Machine-learning estimates, not calculations

| Formula | Theory | Remark | Work of separation [J m⁻²] |
|---|---|---|---|
| D03 LaMg3(111) covered by hexagonal Nb2GaC(0001) | ML-r2SCAN+rVV10 | - | 3.09 |
| hexagonal Mg(0001) covered by rock-salt InTe(100) | ML-r2SCAN+rVV10 | - | 0.93 |
| cubic V3Ge(100) covered by cubic TiN(100) | ML-r2SCAN+rVV10 | - | 2.77 |
| Pm-3m AuZn(110) on I4/mmm BaO2(110) | ML-r2SCAN+rVV10 | this method failed a lab check: work of separation | 0.88 |
| cuprite Cu2O(111) covered by hexagonal Ba4Ta2O9(0001) | ML-r2SCAN+rVV10 | - | 0.71 |
| hexagonal Hf(0001) covered by hexagonal NbB2(0001) | ML-r2SCAN+rVV10 | - | 7.86 |
| orthorhombic GeF2(011) covered by Cu3Au-type PaIr3(100) | ML-r2SCAN+rVV10 | this method failed a lab check: work of separation | 2.24 |
| orthorhombic CrB(010) covered by tetragonal Y2BiO2(103) | ML-r2SCAN+rVV10 | - | 2.4 |
| cubic MgAg(110) covered by hexagonal Sr(0001) | ML-r2SCAN+rVV10 | - | 1.37 |
| orthorhombic LaRh(010) covered by orthorhombic YSi(001) | ML-r2SCAN+rVV10 | - | 1.79 |
| Mg(0001)/corundum-structured Ga2O3(0001) interface | ML-r2SCAN+rVV10 | this method failed a lab check: a work of adhesion's change between two substrates | 1.86 |
| Sc(0001)/O-ended PdCoO2(0001) interface | ML-r2SCAN+rVV10 | this method has passed no lab check, and failed one on pairs that react | 6.62 |